- BaSc2Sb2S7 [Pm]: ML-HSE06 predicted band gap including spin-orbit coupling 1.78 eV
- Y3Zr2P2N4 [I4/mmm]: ML-r2SCAN predicted band gap including spin-orbit coupling 0.00 eV
- GdPoBr [P4/nmm]: ML-r2SCAN+rVV10 predicted band gap including spin-orbit coupling 0.26 eV
- calcium tin nitride (Ca9Sn3N2) [P-3m1]: ML-r2SCAN predicted band gap including spin-orbit coupling 0.00 eV